Machine-learning estimates, not calculations

Compound; Method; Work of separation [J m-2]
P63/mmc VP(10-10) on P6/mmm ScB2(10-11); surrogate r²SCAN+rVV10; 2.6